Machine-learning estimates, not calculations

wurtzite aluminum nitride (space group P63mc), (Mn_Al + Fe_Al) complex | estimated HSE06 hybrid DFT | binding energy (positive if they attract) (between neutral defects): 0.23 eV
m-hafnium oxide, (Sc_Hf + Cu_Hf) complex | ML-estimated HSE06 hybrid DFT | binding energy (positive if they attract) (Cu_Hf(+1) + Sc_Hf(-1) → Cu_Hf–Sc_Hf(0)): 0.79 eV
bixbyite indium oxide (space group Ia-3), (N_i + Cr_i) complex | estimated HSE06 hybrid DFT | binding energy (positive if they attract) (Cr_i(+2) + N_i(0) → Cr_i–N_i(+2)): 1.43 eV
bromellite (beryllium oxide), (Hf_Be + Ga_Be) complex | ML-estimated HSE06 hybrid DFT | binding energy (positive if they attract) (between neutral defects): 2.14 eV
MgO (space group Fm-3m), Nb on Mg's site next to interstitial Cu | ML-HSE06 hybrid DFT | binding energy (positive if they attract) (Nb_Mg(0) + Cu_i(-1) → Nb_Mg–Cu_i(-1)): 1.09 eV
silicon-I, (V_Si + Al_Si) complex | ML-predicted HSE06 hybrid DFT | binding energy (positive if they attract) (Fermi level at the valence band's top): 1.73 eV
monoclinic gallium oxide, (Cu_i + P_O) complex | ML-HSE06 hybrid DFT | binding energy (positive if they attract) (P_O(+1) + Cu_i(+2) → P_O–Cu_i(+3)): -0.08 eV
alpha-gallium nitride, (F_i + S_N) complex | ML-estimated HSE06 hybrid DFT (remark: shallow levels aren't counted) | transition level above valence band (+2/0): 0.26 eV
zinc-blende aluminum arsenide (space group F-43m), (Te_As + Sn_Al) complex | surrogate HSE06 hybrid DFT | binding energy (positive if they attract) (Sn_Al(+1) + Te_As(+1) → Sn_Al–Te_As(+2)): -0.51 eV
tetragonal tin monoxide, diffusion of the Si_O-V_O complex, q = -2 | ML-r2SCAN meta-GGA | migration barrier: 2.31 eV
cassiterite (tin dioxide), (N_O + Lu_Sn) complex | ML-estimated HSE06 hybrid DFT (remark: shallow levels aren't counted) | transition level below conduction band (+2/+1): 1.58 eV
tetragonal hafnium silicate (HfSiO4) (space group I41/amd), (V_Si + Al_Hf) complex | ML-estimated HSE06 hybrid DFT | binding energy (positive if they attract) (Al_Hf(-1) + v_Si(-1) → Al_Hf–v_Si(-2)): 0.3 eV
zinc-blende Si0.5Ge0.5, (Li_i + N_Si) complex, long-range-ordered alloy | ML-predicted HSE06 hybrid DFT | binding energy (positive if they attract) (N_Si(-1) + Li_i(+1) → N_Si–Li_i(0)): 0.98 eV
cubic Y2O3 (space group Ia-3), Hf on Y's site next to Zn on Y's site | estimated HSE06 hybrid DFT (remark: shallow levels aren't counted) | transition level above valence band (+2/+1): 0.62 eV
3C-silicon carbide, migration of the Co interstitial, q = +2 | ML-estimated r2SCAN meta-GGA | migration barrier: 2.4 eV
rutile (titanium dioxide), (Be_i + P_Ti) complex | surrogate HSE06 hybrid DFT | binding energy (positive if they attract) (P_Ti(-1) + Be_i(+2) → P_Ti–Be_i(+1)): 0.69 eV
monoclinic zirconia (space group P21/c), (Sc_Zr + Ba_Zr) complex | ML-HSE06 hybrid DFT | binding energy (positive if they attract) (Ba_Zr(-2) + Sc_Zr(-1) → Ba_Zr–Sc_Zr(-3)): -0.16 eV
ZnSe (space group F-43m), Mn migration by the vacancy mechanism, zinc-blende, on Zn's site, paired with a vacancy of Zn, charge -2 | ML-predicted r2SCAN meta-GGA | migration barrier: 1.38 eV
α-alumina, (Co_i + Ag_Al) complex | ML-estimated HSE06 hybrid DFT | binding energy (positive if they attract) (Ag_Al(0) + Co_i(+3) → Ag_Al–Co_i(+3)): 0.91 eV
alpha-quartz silica, (Y_Si + Mg_Si) complex | ML-estimated HSE06 hybrid DFT | binding energy (positive if they attract) (Mg_Si(-2) + Y_Si(-1) → Mg_Si–Y_Si(-3)): -1.79 eV
cubic boron nitride, (V_B + Se_N) complex | surrogate HSE06 hybrid DFT (remark: shallow levels aren't counted) | transition level below conduction band (-1/-2): 2.39 eV
rhombohedral perovskite lanthanum aluminate, (Sc_Al + Ge_Al) complex | ML-estimated HSE06 hybrid DFT | binding energy (positive if they attract) (Ge_Al(0) + Sc_Al(0) → Ge_Al–Sc_Al(0)): 0.05 eV
cubic diamond (carbon), (Ni_i + S_C) complex | ML-HSE06 hybrid DFT (remark: shallow levels aren't counted) | transition level above valence band (0/-1): 4.52 eV
zinc-blende gallium arsenide (space group F-43m), (W_Ga + Se_As) complex | surrogate HSE06 hybrid DFT | binding energy (positive if they attract) (between neutral defects): 0.8 eV
HfZrO4 (space group Pc), Se on O's site next to interstitial Li, an ordered alloy | surrogate HSE06 hybrid DFT | binding energy (positive if they attract) (Se_O(+4) + Li_i(+1) → Se_O–Li_i(+5)): -0.28 eV
monoclinic IGZO (InGaZnO4) (space group P2/m), (P_O + Fe_Zn) complex, long-range-ordered alloy | estimated HSE06 hybrid DFT | binding energy (positive if they attract) (Fe_Zn(0) + P_O(-1) → Fe_Zn–P_O(-1)): 0.34 eV
diamond-cubic Ge (space group Fd-3m), Ba on Ge's site next to Te on Ge's site | surrogate HSE06 hybrid DFT | binding energy (positive if they attract) (Ba_Ge(-1) + Te_Ge(+2) → Ba_Ge–Te_Ge(+1)): 1.26 eV
cubic calcium fluoride, (C_i + Cl_F) complex | ML-estimated HSE06 hybrid DFT | binding energy (positive if they attract) (Cl_F(0) + C_i(+2) → Cl_F–C_i(+2)): 0.94 eV
beta-silicon nitride (space group P63/m), (P_Si + Br_N) complex | ML-predicted HSE06 hybrid DFT | binding energy (positive if they attract) (Br_N(0) + P_Si(-1) → Br_N–P_Si(-1)): 2.57 eV
hexagonal lanthanum oxide, complex of a vanadium interstitial defect and a H interstitial defect | estimated HSE06 hybrid DFT (remark: shallow levels aren't counted) | transition level above valence band (+1/0): 3.56 eV
zinc-blende cadmium telluride, migration of the Ti interstitial, q = +4 | ML-predicted r2SCAN meta-GGA | migration barrier: 1.35 eV
orthorhombic disilicon dinitride oxide, migration of the C interstitial, q = +4 | surrogate r2SCAN meta-GGA | migration barrier: 1.86 eV